A fitted model's guesses (not simulated directly):

Within ML-r²SCAN+rVV10, Ge12H12CuN2O6Se (#15) is found to have an effective mass (holes) of 4.8 m0.